a Mo(111) contact to MoSi2N4 monolayer was studied in ML-r²SCAN+rVV10, where its rigid work of separation equals 0.54 J/m².

Mg on Hg's site in MgHg2S3 in Imm2 (in the growth that favours it most) was studied in ML-r²SCAN with HSE06 band edges (remark: further charges may be stable), where its defect formation enthalpy with the Fermi energy at midgap equals -0.07 eV.

Al_Ge in ordered Ge0.5Si0.5S2 in I-4 was studied in ML-r²SCAN with HSE06 band edges (remark: further charges may be stable), where its (0/1-) level relative to the valence band maximum equals 0.93 eV.

the GaSb–In0.125Al0.875As0.375Sb0.625 heterointerface grown on GaSb(110) was studied in ML-HSE06 with spin–orbit coupling (remark: this method failed a lab check), where its VBO (GaSb − In0.125Al0.875As0.375Sb0.625) equals 0.55 eV.